Predictions of a model fitted to DFT (not simulated directly)

MnNi3Pt12 in P4/mmm / ML-r²SCAN / total DOS at the Fermi energy 1.20 per eV per atom
WMn4O6 in P21 / ML-r2SCAN+U shifted to the HSE06 gap / direct absorption onset at α = 10 μm⁻¹ 2.45 eV